Machine-learning estimates, not calculations

Crystal & Space group & System & Method & Result \\
\hline
α-quartz SiO2 & P3221 & vacancy of O next to interstitial H & ML-HSE06 hybrid DFT & binding energy (positive if they attract) (v_O(0) + H_i(0) → v_O–H_i(0)) 1.08 eV \\
monoclinic O2Zr & P21/c & tungsten-rhenium pair (W_Zr–Re_Zr) & surrogate HSE06 hybrid DFT & binding energy (positive if they attract) (Re_Zr(+2) + W_Zr(+2) → Re_Zr–W_Zr(+4)) -0.49 eV \\
zinc blende InP & - & magnesium-chlorine pair (Mg_In–Cl_P) & surrogate HSE06 hybrid DFT & binding energy (positive if they attract) (between neutral defects) 1.97 eV \\
tungstenite (S2W) & P63/mmc & antimony-gallium pair (Sb_W–Ga_W) & ML-HSE06 hybrid DFT & binding energy (positive if they attract) (Fermi level at the valence band's top) 0.19 eV \\
cubic AsB & - & tin-carbon pair (Sn_B–C_As) & ML-predicted HSE06 hybrid DFT & binding energy (positive if they attract) (between neutral defects) 3.02 eV \\
wurtzite GaN & P63mc & Al on Ga's site next to Mo on Ga's site & ML-HSE06 hybrid DFT & binding energy (positive if they attract) (Fermi level at mid-gap) 0 eV \\
alpha-Al2O3 & - & boron-boron pair (B_Al–B_Al) & estimated HSE06 hybrid DFT & binding energy (positive if they attract) (B_Al(-2) + B_Al(0) → B_Al–B_Al(-2)) 2.16 eV \\
β-N4Si3 & - & oxygen-scandium pair (O_i–Sc_Si) & ML-estimated HSE06 hybrid DFT & binding energy (positive if they attract) (Fermi level at the conduction band's bottom) -0.44 eV \\